Values estimated by a neural network.

Formula & Space group & System & Theory & Remark & Result \\
\hline
Mo$_{4}$GaAl$_{3}$Sc$_{8}$O$_{24}$ & No. 8 & Sr in an interstitial position (Sr$_{i}$) & an ML model of the study of a defect (r²SCAN, against HSE06's band edges, with one trapped carrier's self-interaction removed) & further charges may be stable & ΔH$_{f}$ of the defect at E$_{F}$ = E$_{VBM}$ + E$_{g}$/2 in its most favorable growth limit 5.47 eV \\
amorphous Sr$_{0.53}$Si$_{0.47}$O$_{0.505}$N$_{0.643}$ & - & - & ML-r²SCAN+rVV10 & a learned potential made the glass & E-modulus 85 GPa \\
Tl$_{3}$Hf–a-SiO$_{2}$ interface & - & - & ML-DFT (r2SCAN) & a learned potential made the glass; this method failed a lab check & eWF 3.81 eV \\
Hg$_{3}$Tl$_{7}$BaBr$_{15}$ & No. 41 & (100) surface, from the bulk band edges & ML-hybrid DFT (HSE06) & - & ionization potential 6.49 eV \\
Ti$_{3}$S$_{4}$F & No. 14 & - & ML-hybrid DFT (HSE06) & - & predicted bandgap 0.39 eV \\
Ni$_{2}$ZnO$_{3}$ & No. 164 & - & ML-hybrid DFT (HSE06) & - & ε$_{∞}$ 4.78 \\
Pb8Ti15TcO39V & Cm & (110) surface & ML-DFT (r2SCAN) & - & surface energy σ 0.79 J m⁻² \\
Nb (111)/V$_{2}$MoO$_{8}$ (010) & - & - & ML-r²SCAN+rVV10 with HSE06 band edges & this method failed a lab check & n-type Schottky barrier height -0.21 eV \\